Estimated by a model fitted to DFT

Compound  Symmetry  Case  Method  Binding energy (positive if they attract) (between neutral defects) [eV]
monoclinic HfO2  P21/c  complex of a Ba atom occupying a Hf site and substitutional La on the Hf sublattice  surrogate HSE06  0.7